Surrogate-model predictions for materials that may not exist.

[ML-r2SCAN with HSE06 band edges] Mg2ZnO3 in P-3m1, N on O's site (remark: further charges may be stable): (+/0) donor level above the valence band = 1.13 eV
[ML-HSE] MgGa2GeN4 in Pc, Mg on Ge's site (remark: further charges may be stable): (+/0) donor level above the valence band = 0.41 eV
[ML-r2SCAN with HSE06 band edges] monoclinic Ba5MgO6 in C2/m, monoclinic, Cl dopant on an O site (ClO) (remark: further charges may be stable): (+/0) donor level above the valence band = 3.47 eV
[ML-HSE] tetragonal AgCu2Mg2S5Tb in I-42m, tetragonal, Ag on the Mg site (AgMg) (remark: further charges may be stable; 4f levels left out): (+/0) donor level above the valence band = 0.01 eV
[ML-DD-RSH-CAM] Ag2Al2TeSe3 in C2, Ge on Al's site (remark: further charges may be stable): (+/0) donor level above the valence band = 1.76 eV
[ML-HSE] monoclinic C4Ca3MgO12 in P21, monoclinic, O vacancy (VO) (remark: further charges may be stable): (+/0) donor level above the valence band = 2.82 eV
[ML-HSE] Mg2BrCl3 in R-3m, Te on Br's site (remark: further charges may be stable): (+/0) donor level above the valence band = 1.69 eV
[ML-HSE] YSc2Cu3Se6 in C2/m, Se vacancy (remark: further charges may be stable): (+/0) donor level above the valence band = 0.86 eV
[ML-r2SCAN with HSE06 band edges] triclinic BeCa3N4Zr in P-1, triclinic, N vacancy (VN) (remark: further charges may be stable): (+/0) donor level above the valence band = 2.39 eV
[ML-DD-RSH-CAM] Sb3ScO6 in Cmc21, interstitial Sb (remark: further charges may be stable): (+/0) donor level above the valence band = 2.72 eV
[ML-r2SCAN with HSE06 band edges] GaTaO4 in P2/c, interstitial H (remark: further charges may be stable): (+/0) donor level above the valence band = 4.65 eV
[ML-r2SCAN+rVV10 with HSE06 band edges] orthorhombic ordered CdSe0.75Te0.25 in Pmn21, orthorhombic, native Te interstitial (Te_{i}) (remark: further charges may be stable): (+/0) donor level above the valence band = 0.44 eV
[ML-r2SCAN with HSE06 band edges] Sr2B6O11 in P-1, N on O's site (remark: further charges may be stable): (+/0) donor level above the valence band = 0.45 eV
[ML-r2SCAN with HSE06 band edges] TbBi2O4Br in P4/mmm, H on O's site (remark: further charges may be stable; 4f levels left out): (+/0) donor level above the valence band = 2.26 eV
[ML-r2SCAN with HSE06 band edges] rhombohedral strontium orthoborate in R-3c, rhombohedral, native B interstitial (B_{i}) (remark: further charges may be stable): (+/0) donor level above the valence band = 4.61 eV
[ML-HSE] orthorhombic BaC6O6P6Sr2 in C2221, orthorhombic, Ru dopant on a C site (RuC) (remark: further charges may be stable): (+/0) donor level above the valence band = 1.39 eV